Estimates, from a fitted model

For each compound: ML-estimated C_11 [GPa]; ML-estimated bulk modulus K [GPa]; ML-estimated volume per atom [Å³]; ML-estimated Debye θ [K]
intermetallic Ti0.7Nb0.3 | 152, 118, 17.66, 234
LiZnS2F15 | 27.7, 16.5, 12.70, 250
F2 | 6.3, 4.01, 15.15, 157
FeIr2 | 426, 276, 13.56, 376
aluminum monosulfide | 125, 31.9, 20.9, 323
Ba3Na6B2N6 | 84, 48.7, 16.97, 296
V3CoPd21 | 237, 192, 14.41, 307
Ca2Nb2BrF13 | 69, 33.6, 16.59, 272
lanthanum strontium nickel oxide La1.73Sr0.27NiO4 | 221, 135, 13.23, 401
BaMoF6 | 68, 42.1, 14.99, 273
gadolinium cadmium chloride GdCdCl5 | 47.3, 32.7, 25.0, 197
LuCo2B2C [I4/mmm, tetragonal] | 318, 209, 10.47, 425
TbFe4Si6Rh9 | 311, 217, 13.71, 393
SiZn2 | 135, 77, 17.36, 413
Na3P3H4O11 | 73, 31.8, 11.30, 412
TlSbF3 [Pm-3m] | 52, 26.5, 19.45, 160